Estimated by a model fitted to DFT

| Compound | Symmetry | System | Functional | Eb for (Cd_Be-Na_Be)⁰ formed from Cd_Be⁺¹ + Na_Be⁻¹ (positive = bound) [eV] |
|---|---|---|---|---|
| wurtzite BeO | P63mc | Cd on Be's site next to Na on Be's site | estimated HSE06 | 0.94 |